Machine-learning estimates, not calculations

Calculations on Cl on C's site next to vanadium (V, which isn't a vacancy) on C's site in 3C-SiC (F-43m) with surrogate HSE06 yield a binding energy (positive if they attract) (Cl_C(+2) + vanadium_C(+1) → Cl_C–vanadium_C(+3)) of -0.16 eV. With estimated HSE06, we obtain for Y on Hf's site next to a vacancy of Hf in monoclinic HfO2 (P21/c) a binding energy (positive if they attract) (Y_Hf(-1) + v_Hf(+1) → Y_Hf–v_Hf(0)) of 0.67 eV. Calculations on C migration by the interstitial mechanism in Al2O3 (R-3c) (corundum, charge +2) with ML-r²SCAN yield a migration barrier of 3.08 eV. With estimated HSE06, we obtain for a complex of a Zn-for-Ga substitution and Cr in an interstitial position in wurtzite GaN (No. 186) (remark: shallow levels aren't counted) a transition level above valence band (+1/0) of 2.28 eV. Calculations on Ta on Zr's site next to Zn on Zr's site in monoclinic ZrO2 (P21/c) with estimated HSE06 (remark: shallow levels aren't counted) yield a transition level above valence band (0/-1) of 1.03 eV.